Properties predicted by machine learning for materials that may not exist:

| compound | method | remark | ρ [g cm⁻³] |
|---|---|---|---|
| HfO2–GeO2–ZrO2 glass (80 mol% HfO2, 14 mol% GeO2, 6 mol% ZrO2) | ML-r2SCAN+rVV10 | a learned potential made the glass | 8.53 |
| Ta2O5–TiO2–Ga2O3 glass (87.6 mol% Ta2O5, 9.5 mol% TiO2, 2.9 mol% Ga2O3) | ML-r2SCAN+rVV10 | a learned potential made the glass | 7.27 |
| La2O3–Y2O3–Al2O3 glass (74 mol% La2O3, 13 mol% Y2O3, 13 mol% Al2O3) | ML-r2SCAN+rVV10 | a learned potential made the glass | 5.82 |
| Ga2O3–ZnO glass (52.7 mol% Ga2O3, 47.3 mol% ZnO) | ML-r2SCAN+rVV10 | a learned potential made the glass | 5.26 |
| Ta2O5–Bi2O3–SiO2–La2O3 glass (30 mol% Ta2O5, 27.5 mol% Bi2O3, 33.3 mol% SiO2, 9.2 mol% La2O3) | ML-r2SCAN+rVV10 | a learned potential made the glass | 7.03 |
| Ta30B54P16 glass (at.%) | ML-DFT (r2SCAN) | a learned potential made the glass | 9.64 |
| non-crystalline Ti60Zr35Y5 (at.%) | ML-DFT (r2SCAN) | a learned potential made the glass | 5.37 |
| BaO–B2O3–SiO2 glass (46.9 mol% BaO, 23.5 mol% B2O3, 29.6 mol% SiO2) | ML-r2SCAN+rVV10 | a learned potential made the glass | 3.88 |
| MgO–HfO2–Y2O3–SrO glass (77.1 mol% MgO, 14.6 mol% HfO2, 4.2 mol% Y2O3, 4.2 mol% SrO) | ML-r2SCAN+rVV10 | a learned potential made the glass | 4.52 |
| non-crystalline Fe69Co26Zr5 (at.%) | ML-DFT (r2SCAN) | a learned potential made the glass | 7.88 |
| In2O3–SnO2–WO3 glass (35.1 mol% In2O3, 55.4 mol% SnO2, 9.5 mol% WO3) | ML-r2SCAN+rVV10 | a learned potential made the glass | 6.80 |
| GeO2–PbO glass (73 mol% GeO2, 27 mol% PbO) | ML-r2SCAN+rVV10 | a learned potential made the glass | 5.29 |